Estimates for ideal, clean interfaces

At the ML-predicted r2SCAN+rVV10 level, cubic RuAl (100) on rhombohedral Sb (0001) shows a W$_{sep}$ of 3.63 J/m2.

According to ML-predicted r2SCAN+rVV10, B32 LiGa (110) on CsCl-type HoMg (110) has a W$_{sep}$ of 1.77 J/m2.

According to ML-predicted r2SCAN+rVV10, hexagonal TaB$_2$ (10$\bar{1}$2) on tetragonal ZnP$_2$ (001) (remark: this method failed a lab check: work of separation) has a W$_{sep}$ of 1.99 J/m2.

At the ML-predicted r2SCAN+rVV10 level, Ce (001) bonded to molybdenum disilicide-type MoSi$_2$ (110) (remark: this method has passed no lab check, and failed one on pairs that react) shows a W$_{sep}$ of 2.93 J/m2.

At the ML-predicted r2SCAN+rVV10 level, cubic Ca (100) on orthorhombic PtGe (011) shows a W$_{sep}$ of 2.34 J/m2.

According to ML-predicted r2SCAN+rVV10, cubic Fe (110) on δ-TaNi$_3$ (010) has a W$_{sep}$ of 4.56 J/m2.

At the ML-predicted r2SCAN+rVV10 level, orthorhombic Cu$_3$Sn (001) on tetragonal AgGaSe$_2$ (110) (remark: this method failed a lab check: work of separation) shows a W$_{sep}$ of 0.94 J/m2.

According to ML-predicted r2SCAN+rVV10, orthorhombic Mo$_2$C (010) on monoclinic ScTaO$_4$ (010) (remark: this method failed a lab check: work of separation) has a W$_{sep}$ of 2.54 J/m2.

According to ML-predicted r2SCAN+rVV10, RuAl (110) bonded to β-NaFeO2-type LiGaO$_2$ (100) (remark: this method failed a lab check: a work of adhesion's change between two substrates) has a W$_{sep}$ of 1.91 J/m2.

At the ML-predicted r2SCAN+rVV10 level, Fd-3m Ge(110) on P-62m CaP(10-10) shows a W$_{sep}$ of 1.69 J/m2.

At the ML-predicted r2SCAN+rVV10 level, tetragonal CdAs$_2$ (100) on rhombohedral KDyS$_2$ (0001) shows a W$_{sep}$ of 0.59 J/m2.

At the ML-predicted r2SCAN+rVV10 level, cubic SrO (100) on chalcopyrite AgAlTe$_2$ (103) shows a W$_{sep}$ of 0.5 J/m2.

According to ML-predicted r2SCAN+rVV10, rhombohedral PdCoO$_2$ (01$\bar{1}$2) on hexagonal Zr (10$\bar{1}$1) has a W$_{sep}$ of 4.49 J/m2.

At the ML-predicted r2SCAN+rVV10 level, orthorhombic Y$_4$C$_5$ (100) on cubic ZrRu (110) shows a W$_{sep}$ of 2.14 J/m2.

At the ML-predicted r2SCAN+rVV10 level, P4/mbm Nb3B2(111) on Pnma Cr3C2(001) shows a W$_{sep}$ of 5.05 J/m2.

At the ML-predicted r2SCAN+rVV10 level, Ibam Ba2ZnBi2(110) on P-3m1 MgAl2C2(0001) shows a W$_{sep}$ of 0.56 J/m2.

According to ML-predicted r2SCAN+rVV10, hexagonal TaSi$_2$ (10$\bar{1}$0) on hexagonal PtSb (10$\bar{1}$0) has a W$_{sep}$ of 2.22 J/m2.

At the ML-predicted r2SCAN+rVV10 level, orthorhombic ZnGeN$_2$ (010) on orthorhombic MoO$_3$ (100) shows a W$_{sep}$ of 0.82 J/m2.

According to ML-predicted r2SCAN+rVV10, rutile-type IrO$_2$ (110) on cubic CdTe (110) (remark: this method failed a lab check: work of separation) has a W$_{sep}$ of 1.41 J/m2.

At the ML-predicted r2SCAN+rVV10 level, Pm-3m AuZn(100) on P21/m TaSe3(001) shows a W$_{sep}$ of 1.22 J/m2.

According to ML-predicted r2SCAN+rVV10, wurtz-stannite AgCd$_2$GaS$_4$ (100) on cubic ScAuSn (110) has a W$_{sep}$ of 1.46 J/m2.

At the ML-predicted r2SCAN+rVV10 level, cubic HfC (100) on monoclinic GeS$_2$ (001) (remark: this method failed a lab check: work of separation) shows a W$_{sep}$ of 0.7 J/m2.

At the ML-predicted r2SCAN+rVV10 level, cubic TiRu (111) on tetragonal SnO (001) (remark: this method failed a lab check: work of separation) shows a W$_{sep}$ of 1.98 J/m2.

At the ML-predicted r2SCAN+rVV10 level, rhombohedral NiS (11$\bar{2}$0) on chalcopyrite CuAlTe$_2$ (110) (remark: this method failed a lab check: work of separation) shows a W$_{sep}$ of 0.68 J/m2.